Machine-learning estimates for real and hypothetical materials (not calculations)

At the ML-r2SCAN+rVV10 level, a (011) slab of MgS2O6Br2 (No. 47) shows an E_vac − E_VBM of 7.77 eV.
At the ML-r2SCAN+rVV10 level, the (111) surface of ZnSb (Pbca) shows an E_vac − E_VBM of 4.52 eV.
According to ML-r2SCAN+U, a (001) slab of Sr2Cr2F10·In2O (No. 64) has an E_vac − E_VBM of 4.82 eV.
At the ML-r²SCAN level, the (100) surface of MgSb2S4 (Pnma) shows an E_vac − E_VBM of 5.66 eV.